Calculated results with some random noise added

Task: estimate the approximate r²SCAN result for Ga migration by the interstitial mechanism in BN (F-43m) (zinc-blende, charge +1).
Answer: 3D migration barrier 5.11 eV

Task: estimate the approximate HSE06 result for Mn on Ga's site next to a vacancy of N in wurtzite GaN (P63mc).
Answer: E(0/-1) - E$_{VBM}$ 3.02 eV

Q: What does approximate HSE06 give for the (Ge$_\text{Si}$–C$_\text{i}$) defect complex in silicon-I?
A: The E$_{bind}$ (neutral pair from neutral constituents, positive means attraction) is 0.64 eV.

Q: What does approximate HSE06 give for C on O's site next to Sn on Si's site in alpha-quartz SiO2 (P3221) (remark: C_O–Sn_Si(+3) may not be converged)?
A: The E$_{bind}$ (E$_{F}$ at the VBM, positive means attraction) is 2.76 eV.

Task: estimate the approximate HSE06 result for the (S$_\text{O}$–F$_\text{i}$) defect complex in monoclinic hafnium oxide (#14) (remark: S_O–F_i(+3) can rearrange into a lower defect; S_O–F_i can rearrange into a lower defect; the host may rearrange around S_O–F_i(+3)).
Answer: E(+3/+2) - E$_{VBM}$ 1.8 eV

Q: What does approximate HSE06 give for the (Al$_\text{La}$–O$_\text{i}$) defect complex in hexagonal lanthanum oxide (remark: the host may rearrange around Al_La–O_i(+2); the host may rearrange around O_i(+2))?
A: The E$_{bind}$ (Al$_\text{La}^{×}$ + O$_\text{i}^{••}$ -> (Al$_\text{La}$–O$_\text{i}$)$^{••}$, positive means attraction) is -0.14 eV.

Q: What does approximate HSE06 give for a vanadium-on-Si substitution complexed with a C-site vacancy in 4H-silicon carbide?
A: The E(-1/-2) - E$_{VBM}$ is 2.06 eV.

Q: What does approximate HSE06 give for Mg on Sc's site next to a vacancy of O in cubic Sc2O3 (Ia-3)?
A: The E$_{bind}$ (neutral pair from neutral constituents, positive means attraction) is 4.34 eV.

Task: estimate the approximate HSE06 result for Te on As's site next to interstitial H in zinc-blende GaAs (F-43m).
Answer: E$_{bind}$ (neutral pair from neutral constituents, positive means attraction) 1.82 eV

Q: What does approximate HSE06 give for the (Y$_\text{Zr}$–H$_\text{i}$) defect complex in ordered Hf$_{0.5}$Zr$_{0.5}$O$_{2}$ (#7) (ordered mixed crystal)?
A: The E(+1/0) - E$_{VBM}$ is 0.34 eV.

Task: estimate the approximate HSE06 result for the (Al$_\text{Zn}$–V$_\text{Te}$) defect complex in zincblende zinc telluride (remark: the host may rearrange around Al_Zn–v_Te(-1); Al_Zn–v_Te can rearrange into a lower defect).
Answer: E$_{CBM}$ - E(+1/-1) 0.8 eV

Q: What does approximate HSE06 give for the (Hf$_\text{Al}$–Ti$_\text{Al}$) defect complex in wurtzite aluminum nitride?
A: The E$_{bind}$ (neutral pair from neutral constituents, positive means attraction) is 1.15 eV.